{"formula": "Hf2ZrNi4P4", "sg": "I-42m", "case": "(001) slab", "xc": "ML-r2SCAN", "E_ads(F) from r2SCAN [eV]": -1.66}
{"formula": "AgCuZnSiTe4", "sg": "I-4", "case": "Zn_Cu center, growth conditions giving the lowest defect formation energy", "xc": "ML-r2SCAN+rVV10 with HSE06 band edges", "remark": "further charges may be stable", "E_form (E_F at midgap) [eV]": 0.62}
{"formula": "Cd4ZnS5", "sg": "Cmc2_1", "case": "(221) slab", "xc": "ML-r2SCAN+rVV10", "surface energy γ [J m⁻²]": 0.57}
{"formula": "HgSb", "sg": "Pbca", "xc": "ML-r2SCAN+rVV10", "conduction-band effective mass [m₀]": 0.165}
{"formula": "LaY2O4", "sg": "R-3m", "xc": "ML-r2SCAN", "heat of formation [eV atom⁻¹]": -3.55}
{"formula": "a-Se0.75As0.1Ga0.08Si0.07", "xc": "ML-r2SCAN+D3", "remark": "a learned potential made the glass", "formation energy per atom [eV atom⁻¹]": -0.15}
{"formula": "TaMoRh6", "sg": "P4/mmm", "xc": "ML-r2SCAN", "plasma frequency [eV]": 5.37}
{"formula": "metallic rhodium (Rh)", "sg": "R-3m", "case": "isolated Ag solute atom", "xc": "ML-r2SCAN+rVV10", "enthalpy of dissolution of the solute from its elemental form [eV]": 1.08}
{"formula": "TiC(100)/1L-MoSi2N4 junction", "xc": "ML-r2SCAN+rVV10 with HSE06 band edges", "remark": "this method failed a lab check", "E_c − E_F at the interface [eV]": 0.77}
{"formula": "junction between β-Al0.75In0.5Ga0.75O3 and β-Al1.25Ga0.75O3, strained to β-In2O3 (010)", "xc": "an ML model of a dielectric-dependent hybrid with spin–orbit coupling", "remark": "this method failed a lab check", "E_c(β-Al1.25Ga0.75O3) - E_c(β-Al0.75In0.5Ga0.75O3) [eV]": 0.84}
{"formula": "Hf3V8Sn", "sg": "P3m1", "xc": "ML-r2SCAN", "shear modulus [GPa]": 30.8}
{"formula": "Ca2GaSn", "sg": "R3m", "xc": "ML-r2SCAN", "heat of formation [eV atom⁻¹]": -0.62}
{"formula": "LaTe(100) [Fm-3m]/BAs(100) [F-43m] stack", "xc": "ML-r2SCAN+rVV10", "remark": "this method failed a lab check", "work of separation [J m⁻²]": 1.65}
{"formula": "MgAl20Si3Ag16", "sg": "P-1", "xc": "ML-r2SCAN", "shear modulus [GPa]": 35.9}
{"formula": "amorphous SiO2/HfO2 with an oxide layer of 75% W and 25% Mg", "xc": "ML-r2SCAN", "remark": "a learned potential made the glass; this method failed a lab check; the HfO2 is largely crystalline", "gate threshold voltage shift [V]": -0.194}
{"formula": "Mg2HfO4", "sg": "C2/m", "case": "Cl_O center", "xc": "ML-HSE06", "remark": "further charges may be stable", "E(0/−) - E_VBM [eV]": 5.45}
{"formula": "Sr2BeTe3", "sg": "Pnma", "case": "Vac_Te center", "xc": "ML-DD-RSH-CAM", "remark": "further charges may be stable", "E(+/0) - E_VBM [eV]": 1.70}
{"formula": "Er on 4H-SiC(000-1)", "xc": "ML-r2SCAN", "interfacial energy γ [J m⁻²]": 0.77}
{"formula": "SrLaTaVO6", "sg": "Pc", "xc": "ML-r2SCAN", "hole effective mass [m₀]": 8.0}
{"formula": "Y3ScP4", "sg": "Cmmm", "case": "(001) slab", "xc": "ML-r2SCAN+rVV10", "work function [eV]": 4.12}
{"formula": "Ga6W11Te5Se6S17", "sg": "P3", "xc": "ML-r2SCAN+rVV10", "remark": "without LO-TO splitting", "top zone-centre optical mode [cm-1]": 443}
{"formula": "a-In0.56Hf0.44O1.72", "xc": "ML-r2SCAN with HSE06's shift", "remark": "a learned potential made the glass; this method failed a lab check", "predicted optical band gap (Tauc) [eV]": 3.34}
{"formula": "glassy titanium boron strontium oxynitride (B/(Ti+B+Sr) = 0.13, Sr/(Ti+B+Sr) = 0.07, N/(N+O) = 0.35)", "xc": "ML-r2SCAN with HSE06's shift", "remark": "a learned potential made the glass; this method failed a lab check", "predicted optical band gap (Tauc) [eV]": 3.16}
{"formula": "Cu2CoSe4", "sg": "C2/m", "xc": "ML-r2SCAN", "heat of formation [eV atom⁻¹]": -0.16}